Surrogate-model predictions

1. monoclinic HfO2, Ba on Hf's site next to interstitial Mn: surrogate HSE06 (remark: shallow levels aren't counted) +1/0 charge-state transition energy above the VBM 2.55 eV
2. theta-Al2O3, Sc_Al substitutional defect as a nearest neighbour of the Ta_Al substitutional defect: ML-predicted HSE06 (remark: shallow levels aren't counted) thermodynamic charge transition level (0/-1) from the valence band 6.22 eV
3. wurtzite GaN in P63mc, Ga at an interstitial site directly beside substitutional Sb on the Ga site: surrogate HSE06 (remark: shallow levels aren't counted) E(+3/+2) − E_VBM 2.52 eV
4. β-Ga2O3 in C2/m, As replacing an O atom next to interstitial F: surrogate HSE06 (remark: shallow levels aren't counted) +4/+2 level relative to the VBM 1.37 eV
5. hafnon (HfSiO4), nearest-neighbor pair of Sn at a Hf site and Ga in place of one Hf atom: surrogate HSE06 (remark: shallow levels aren't counted) -1/-3 charge-state transition energy above the VBM 5.43 eV
6. cubic Sc2O3, C_Sc-Mg_Sc complex: estimated HSE06 (remark: shallow levels aren't counted) thermodynamic -2/-4 level above the valence band 5.01 eV
7. 2H-WSe2 in P63/mmc, Al_W-Nb_W pair: ML-predicted HSE06 (remark: shallow levels aren't counted) transition level for -1/-2 relative to the VBM 0.71 eV
8. bixbyite Y2O3, Si on the O site next to a Cu atom at an interstitial site: ML-predicted HSE06 (remark: shallow levels aren't counted) 0/-1 thermodynamic level (from VBM) 3.47 eV
9. HfZrO4 in Pc, first-neighbour pair formed by substitutional Lu on the Hf site and Be occupying one Hf site, an ordered alloy: ML-predicted HSE06 (remark: shallow levels aren't counted) thermodynamic +1/0 level above the valence band 0.78 eV
10. diamond cubic Si in Fd-3m, Ge on Si's site next to interstitial vanadium (V, which isn't a vacancy): estimated HSE06 (remark: shallow levels aren't counted) ε(+/0) − Ev 1.01 eV
11. germanium, Sn on the Ge site next to substitutional Zn on the Ge sublattice: estimated HSE06 (remark: shallow levels aren't counted) -1/-2 level, VBM-referenced 0.18 eV
12. zinc-blende CdTe, substitutional Sn on the Cd sublattice paired with a Te atom occupying a Cd site: surrogate HSE06 (remark: shallow levels aren't counted) transition level for +2/0 relative to the VBM 0.86 eV
13. cubic diamond (C), B atom occupying a C site next to a Cl atom occupying a C site: ML-predicted HSE06 (remark: shallow levels aren't counted) thermodynamic 0/-1 level above the valence band 4.7 eV
14. wurtzite AlN, nearest-neighbour configuration of N at an interstitial site and Be on the Al sublattice: estimated HSE06 (remark: shallow levels aren't counted) +1/0 charge-state transition energy above the VBM 1.36 eV
15. cuprite Cu2O, nearest-neighbor pair of a Be atom at an interstitial site and Cl on the O site: estimated HSE06 (remark: shallow levels aren't counted) ε(+1/0) − E_V 1.41 eV
16. monoclinic ZrO2, N on O's site next to interstitial K: ML-estimated HSE06 (remark: shallow levels aren't counted) position of the +3/0 level above the VBM 1.62 eV
17. tungstenite (WS2) in P63/mmc, Fe at a W site next to Mg in place of one W atom: ML-estimated HSE06 (remark: shallow levels aren't counted) transition level above valence band (-1/-2) 0.81 eV
18. fluorite CaF2, Ga at a Ca site next to Ta replacing a Ca atom: ML-predicted HSE06 (remark: shallow levels aren't counted) transition level above valence band (+4/+3) 3.87 eV
19. rutile SnO2, complex of Be substituting for Sn and a H atom at an interstitial site: estimated HSE06 (remark: shallow levels aren't counted) +1/0 charge-state transition energy above the VBM 0.74 eV
20. zircon (ZrSiO4), single Sc atom replacing Zr as a nearest neighbour of the In-on-Si substitution: estimated HSE06 (remark: shallow levels aren't counted) transition level above valence band (0/-1) 0.78 eV
21. α-quartz SiO2 in P3221, substitutional Cd on the Si site and the Cu interstitial on neighbouring sites: surrogate HSE06 (remark: shallow levels aren't counted) E(-1/-3) − E_VBM 7.35 eV
22. α-BeO, nearest-neighbor pair of a Be atom at an interstitial site and Mo at a Be site: surrogate HSE06 (remark: shallow levels aren't counted) thermodynamic -1/-2 level above the valence band 8.34 eV
23. bulk 2H-MoS2, Re on the Mo site paired with an extra, interstitial Li atom: estimated HSE06 (remark: shallow levels aren't counted) thermodynamic charge transition level (+1/0) from the valence band 1.38 eV
24. crystalline InGaZnO4, with Ga and Zn ordered in rows, 1NN complex of Hf occupying one Ga site with W at a site normally held by In: ML-estimated HSE06 (remark: shallow levels aren't counted) transition level above valence band (+4/+3) 1.82 eV